Machine-learning estimates, not calculations

beta-Ga₂O₃, defect pair of iodine incorporated on the oxygen sublattice and a copper interstitial / ML-predicted HSE / binding energy (positive if they attract) (I_O(+1) + Cu_i(+2) → I_O–Cu_i(+3)) -0.54 eV
wurtzite GaN, defect pair of a hydrogen interstitial and a manganese interstitial / ML-predicted HSE / binding energy (positive if they attract) (between neutral defects) 1.34 eV
B4 ZnO, defect pair of silver incorporated on the zinc sublattice and rhenium incorporated on the zinc sublattice / ML-predicted HSE / binding energy (positive if they attract) (Fermi level at the valence band's top) 0.05 eV
2H-WSe₂, defect pair of titanium incorporated on the tungsten sublattice and a copper interstitial / surrogate HSE / binding energy (positive if they attract) (Fermi level at the valence band's top) 0.42 eV
monoclinic ZrO₂ (P2₁/c), defect pair of an iron interstitial and a manganese interstitial / estimated HSE (remark: shallow levels aren't counted) / transition level above valence band (+7/+6) 0.9 eV
c-BN, defect pair of aluminum incorporated on the boron sublattice and germanium incorporated on the boron sublattice / ML-predicted HSE / binding energy (positive if they attract) (Al_B(0) + Ge_B(-1) → Al_B–Ge_B(-1)) 0.45 eV
α-quartz GeO₂ (P3₁21), interstitial bismuth diffusion, q = +1 / ML-r²SCAN / migration barrier 0.79 eV
SiC (P63mc), Ni migration by the interstitial mechanism, 4H, charge +1 / ML-estimated r²SCAN / migration barrier 1.73 eV